Learned estimates of DFT results for possibly hypothetical materials.

With ML-DFT (r2SCAN), we obtain for Mn3Fe9C4 in R3m a resistivity × MFP, worst axis of 26.4 ×10⁻¹⁶ Ω m².
Calculations on Ta2Ti4Sn3N3 in C2/c, #15 with ML-DFT (r2SCAN) yield a resistivity × MFP, worst axis of 28.5 ×10⁻¹⁶ Ω m².
With ML-DFT (r2SCAN), we obtain for La2Ni5Ag12 in R-3m, #166 a resistivity × MFP, worst axis of 21.4 ×10⁻¹⁶ Ω m².
With ML-r2SCAN+rVV10, we obtain for BaPdScS3 in P-3m1, #164 a resistivity × MFP, worst axis of 224 ×10⁻¹⁶ Ω m².
Calculations on La3RuBi in Pnma, #62 with ML-r2SCAN+rVV10 yield a resistivity × MFP, worst axis of 62 ×10⁻¹⁶ Ω m².
Calculations on Mg4GeSi in Cmmm, #65 with ML-DFT (r2SCAN) yield a resistivity × MFP, worst axis of 88 ×10⁻¹⁶ Ω m².
With ML-DFT (r2SCAN), we obtain for Ta6Mn7 in R-3m, #166 a resistivity × MFP, worst axis of 30.9 ×10⁻¹⁶ Ω m².
With ML-DFT (r2SCAN), we obtain for Nb6InGePd2S2 in P1, #1 a resistivity × MFP, worst axis of 41.3 ×10⁻¹⁶ Ω m².
Calculations on MnNSn4 in I422, #97 with ML-DFT (r2SCAN) yield a resistivity × MFP, worst axis of 35.0 ×10⁻¹⁶ Ω m².
With ML-DFT (r2SCAN), we obtain for Ba4Fe3Ni2Pd5Au in P-6m2, #187 a resistivity × MFP, worst axis of 88 ×10⁻¹⁶ Ω m².
Calculations on ZnNi6Ge2Sb2Pd9 in P-3m1, #164 with ML-DFT (r2SCAN) yield a resistivity × MFP, worst axis of 21.9 ×10⁻¹⁶ Ω m².
With ML-DFT (r2SCAN), we obtain for Ce2RuRh4B4 in Fmmm a resistivity × MFP, worst axis of 42.0 ×10⁻¹⁶ Ω m².
Calculations on La4Sc2Al in R-3m, #166 with ML-DFT (r2SCAN) yield a resistivity × MFP, worst axis of 34.6 ×10⁻¹⁶ Ω m².
Calculations on Cd2GaSn in Amm2, #38 with ML-DFT (r2SCAN) yield a resistivity × MFP, worst axis of 15.4 ×10⁻¹⁶ Ω m².
With ML-DFT (r2SCAN), we obtain for LaTaGa3 in I-4m2, #119 a resistivity × MFP, worst axis of 27.2 ×10⁻¹⁶ Ω m².
Calculations on La2MgIn3 in Cm with ML-DFT (r2SCAN) yield a resistivity × MFP, worst axis of 41.2 ×10⁻¹⁶ Ω m².
Calculations on La12Mg5Zn5Pd2 in Pmmm, #47 with ML-DFT (r2SCAN) yield a resistivity × MFP, worst axis of 43.8 ×10⁻¹⁶ Ω m².
Calculations on TcFe5Ni6 in Cmmm, #65 with ML-DFT (r2SCAN) yield a resistivity × MFP, worst axis of 16.1 ×10⁻¹⁶ Ω m².
With ML-DFT (r2SCAN), we obtain for Mg2SnSi in P21/m, #11 a resistivity × MFP, worst axis of 31.6 ×10⁻¹⁶ Ω m².
Calculations on ZrZnSi2Ir12 in P-4, #81 with ML-DFT (r2SCAN) yield a resistivity × MFP, worst axis of 14.7 ×10⁻¹⁶ Ω m².
With ML-DFT (r2SCAN), we obtain for TmOsB4 in P-1, #2 a resistivity × MFP, worst axis of 42.4 ×10⁻¹⁶ Ω m².
Calculations on Ag3Cr4Ga in I4/mmm, #139 with ML-DFT (r2SCAN) yield a resistivity × MFP, worst axis of 33.0 ×10⁻¹⁶ Ω m².
Calculations on Ti5PtZn4 in P-62m, #189 with ML-DFT (r2SCAN) yield a resistivity × MFP, worst axis of 38.8 ×10⁻¹⁶ Ω m².
Calculations on Ba2Pt3CoAl4 in P-4m2, #115 with ML-DFT (r2SCAN) yield a resistivity × MFP, worst axis of 49.7 ×10⁻¹⁶ Ω m².